According to ML-r2SCAN shifted to the HSE06 gap, hexagonal ZnFeOS in P63mc, hexagonal has a n⊥c (λ = 589 nm) of 2.48.

According to ML-r2SCAN with HSE06 band edges, Sb-site C in cubic ScPtSb in F-43m, cubic (in the growth that favours it most) (remark: further charges may be stable) has a charge-state 0 formation energy (EF at the VB maximum) of 4.82 eV.